{"compound": "tetragonal LuZn₁₂", "space_group": "I4/mmm", "method": "ML-r²SCAN, quasi-harmonic to first order", "r2SCAN-calculated average linear thermal expansivity at T = 300 K [ppm/K]": 18.8}
{"compound": "monoclinic Fr₄Be₃CdP₄", "space_group": "C2", "method": "ML-r²SCAN+rVV10", "predicted band gap [eV]": 1.36}
{"compound": "interface of AlAsSb (Sb content 50%) with In₀.₆₂₅Al₀.₃₇₅As₀.₅₆₂₅P₀.₄₃₇₅, (001) orientation, at the in-plane lattice constant of InP", "method": "ML-HSE06 + spin-orbit coupling", "remark": "this method failed a lab check", "barrier height for holes going from AlAs₀.₅Sb₀.₅ to In₀.₆₂₅Al₀.₃₇₅As₀.₅₆₂₅P₀.₄₃₇₅ [eV]": 0.33}
{"compound": "amorphous Al59Nb23W10Pb8 oxide", "method": "ML-r2SCAN", "remark": "a learned potential made the glass", "static dielectric constant": 12.2}
{"compound": "tetragonal Co₂NbIn(221)", "space_group": "P4₂/mmc", "method": "ML-r2SCAN", "WF [eV]": 4.18}
{"compound": "hexagonal LaRu₂", "space_group": "P6₃/mmc", "method": "ML-r²SCAN+rVV10", "formation energy from the elements [eV per atom]": -0.11}
{"compound": "Au(111) (Fm3̄m)/GdGaO₃(001) (Pnma) contact", "method": "ML-r²SCAN+rVV10 with HSE06 band edges", "remark": "this method failed a lab check; 4f levels left out", "n-type SBH [eV]": 3.02}
{"compound": "hexagonal Sc₂Te₃", "space_group": "P6₃", "method": "ML-r2SCAN", "clamped-ion permittivity ε∞ computed with the r2SCAN functional": 11.6}
{"compound": "monoclinic Tl₃PuBr₂F₆", "space_group": "C2/m", "method": "ML-r²SCAN+U", "formation energy from the elements [eV per atom]": -2.38}
{"compound": "tetragonal AgCu₂GeTe₄", "space_group": "I4̄2m", "method": "ML-r²SCAN+rVV10", "incompressibility [GPa]": 57}
{"compound": "Rb₂S(110) (Fm3̄m) covered by Cs₂ZrCl₆(111) (Fm3̄m)", "method": "ML-r²SCAN+rVV10 with HSE06 band edges", "barrier height for holes going from Cs₂ZrCl₆ to Rb₂S [eV]": -3.56}
{"compound": "orthorhombic RbAu₃Al₃", "space_group": "Pmmn", "method": "ML-r2SCAN", "predicted band gap [eV]": 0.00}
{"compound": "cubic Ba₂XeO₆", "space_group": "Fm3̄m", "method": "ML-r2SCAN", "ε_inf": 3.58}
{"compound": "Ta₂C(0001) (P3̄m1) covered by TaN(112̄0) (P6̄2m), fit 4", "method": "ML-r²SCAN+rVV10", "remark": "this method failed a lab check", "work of separation [J m-2]": 4.77}
{"compound": "triclinic Ta₄Cu₄In₈Te₁₅O(012)", "space_group": "P1", "method": "ML-r2SCAN", "surface formation energy [J m-2]": 0.15}
{"compound": "tetragonal CsAuS₂(110)", "space_group": "P4/mbm", "method": "ML-r2SCAN", "surface formation energy [J m-2]": 0.18}